formula  space group  functional  intraband plasma frequency [eV]
V2As  No. 58  ML-r2SCAN meta-GGA  2.2